Estimates from a network trained on simulations for materials that may not exist (not simulated directly)

When a-Se-Nb-S-B (23 at.% Nb, 22 at.% S and 11 at.% B, balance Se) is calculated with ML-r2SCAN+rVV10 (remark: a learned potential made the glass), the formation energy E$_{f}$ is -0.66 eV per atom.
We ran ML-r2SCAN+rVV10 on amorphous Sn47As53 (remark: a learned potential made the glass) and found that its formation energy E$_{f}$ is -0.02 eV per atom.